Approximate values from a learned model for real and hypothetical materials (not simulated directly).

[ML-r²SCAN+rVV10] rhombohedral C16H13N3O3 (R3, no. 146): distance to the next valence band = 0.01 eV
[ML-r2SCAN meta-GGA] monoclinic Nb2MgCa3O9 (P21/c, no. 14): distance to the next valence band = 0.00 eV
[ML-r2SCAN meta-GGA] NaPaFeO6 (P-31c): distance to the next valence band = 0.00 eV
[ML-r²SCAN+rVV10] Ba2In6Te11 (R3): distance to the next valence band = 0.02 eV
[ML-r2SCAN meta-GGA] Pb3ZrTi2O9 (P-3m1): distance to the next valence band = 0.15 eV
[ML-r²SCAN+rVV10] trigonal TcAgCsCl6 (P-31c, no. 163): distance to the next valence band = 0.00 eV
[ML-r2SCAN meta-GGA] GeTa2O6 (C2/c): distance to the next valence band = 0.57 eV
[ML-r2SCAN meta-GGA] Rb3Y(GaO3)2 (P21/c): distance to the next valence band = 0.00 eV
[ML-r2SCAN meta-GGA] cubic YN (Fm-3m, no. 225): distance to the next valence band = 0.00 eV
[ML-r2SCAN meta-GGA] trigonal Hf2ZnO5 (P31, no. 144): distance to the next valence band = 0.01 eV
[ML-r2SCAN meta-GGA] monoclinic Ag5LaBa2Se6 (C2/m, no. 12): distance to the next valence band = 0.18 eV
[ML-r2SCAN meta-GGA] orthorhombic NaMg3P3O11 (Pnma, no. 62): distance to the next valence band = 0.00 eV
[ML-r²SCAN+rVV10] orthorhombic C4H3CsI2N2 (P212121, no. 19): distance to the next valence band = 0.00 eV
[ML-r2SCAN meta-GGA] orthorhombic WRbO2F3 (Cmcm, no. 63): distance to the next valence band = 0.01 eV
[ML-r²SCAN+U] monoclinic CaSb2MnO6 (P21/c, no. 14): distance to the next valence band = 0.00 eV
[ML-r²SCAN+rVV10] triclinic C34H32Fe4O8Zn2 (P-1, no. 2): distance to the next valence band = 0.00 eV